Surrogate-model predictions for materials that may not exist (not first-principles results):

the ordered Ga0.5Al0.5Sb(001) surface in P-4m2 (from the bulk band edges) was studied in ML-r2SCAN+rVV10, where its ionization potential equals 4.72 eV. the RhInF6(10-14) surface in R-3 (from the bulk band edges) was studied in ML-r2SCAN meta-GGA, where its ionization potential equals 8.11 eV. the Ra3Ge2Po6(21-31) surface in R-3c (from the bulk band edges) was studied in ML-HSE06 hybrid DFT, where its ionization potential equals 4.62 eV. Within ML-r2SCAN meta-GGA, the Mg2Nb2O7(001) surface in C2/c (from the bulk band edges) is found to have an ionization potential of 7.92 eV. Within ML-r2SCAN+rVV10, the (111) surface of MgZnTeSe in Cc (from the bulk band edges) is found to have an ionization potential of 5.86 eV. the CaAgMgF6(100) surface in P42nm (from the bulk band edges) was studied in ML-HSE06 hybrid DFT, where its ionization potential equals 9.14 eV. the Rb2ZrSi3O9(10-11) surface in P63/m (from the bulk band edges) was studied in ML-r2SCAN meta-GGA, where its ionization potential equals 6.39 eV. the RbPaB2O6(100) surface in Pmn21 (from the bulk band edges) was studied in ML-HSE06 hybrid DFT, where its ionization potential equals 7.18 eV.